Calculated results with some random noise added

Calculations on a complex of Nb on the Hf site and S on the O site in monoclinic hafnium oxide in P2₁/c with approximate HSE06 (remark: a level of Nb_Hf–S_O may be missing) yield a binding energy of the complex (Nb_Hf¹⁺ + S_O⁴⁺ ⇌ (Nb_Hf-S_O)⁵⁺, > 0 is attractive) of -0.29 eV.